Machine-learned estimates follow: all values approximate what the named method would give, and none is a calculation or measurement. Some random noise has been added.

When one Mg atom in place of a host Ge atom placed at the LaCu2 (relaxed from COD 1524225)-on-Ge(110) interface (remark: an idealized interface) is treated with surrogate r2SCAN, the interfacial segregation energy (energy at the preferred interface site, taking the semiconductor interior as zero) is -1.8 eV.
Note on substitutional Mg on the Si site where Lu (hcp) meets Si(110) (remark: an idealized interface): energy of segregation (dopant at the optimal interface site minus dopant in the semiconductor) with surrogate r2SCAN is about -2.29 eV.
What does surrogate r2SCAN give for the interfacial dopant segregation energy of substitutional Ga on the Si site at the junction of Sc (hcp) and SiGe(001) (remark: an idealized interface)? -0.69 eV.
The surrogate r2SCAN data give the segregation energy (dopant energy at the best interface site minus that inside the semiconductor) for the ScSi/Si(111) heterointerface hosting the Mo_i defect (remark: an idealized interface) as -2.2 eV.
